Rough figures, taken from calculations and perturbed at random.

Applied to N on P's site next to S on P's site in zinc-blende InP (F-43m), approximate HSE06 gives the binding energy of the complex (neutral defects, positive means attraction) as about 0.33 eV.
Density functional theory with approximate r²SCAN puts the unrelaxed W_ad for Ti3Si on amorphous ZrO2 (remark: a learned potential made the glass) at 3.90 J/m^2.
The entry for a Hf–vacancy defect pair (HfAl–VO) in rhombohedral perovskite lanthanum aluminum oxide records the approximate HSE06 binding energy of the complex (Fermi level at the conduction band minimum, positive means attraction) as about 0.74 eV.
The approximate HSE06 number for the binding energy of the complex (Fermi level in the middle of the gap, positive means attraction) of a H–O defect pair (H_i–O_i) in quartz (silicon dioxide) (#154) is about 3.0 eV.
[approximate HSE06] The energy barrier for migration within the (0 0 1) plane for diffusion of the Ge_Al-v_Al complex in wurtzite aluminium nitride (q = -2) is about 2.7 eV.
The entry for Si0.5Ge0.5 contacted by amorphous Ti0.50(Si,Ge)0.50 with indium substituted for germanium at site 11 of the film (adjacent to 4 Ti, 2 Ge and 1 Si, wide sample 4) records the approximate r2SCAN (VASP, relaxed) change in electron barrier height (ΔΦ_B,n) as about 0.1 eV.
The approximate r²SCAN result for the energy of the highest-lying transition state in which the impurity atom moves of diffusion of the Ga_Y-v_Y complex in rhombohedral yttrium oxide fluoride (q = -3) is 2.59 eV.
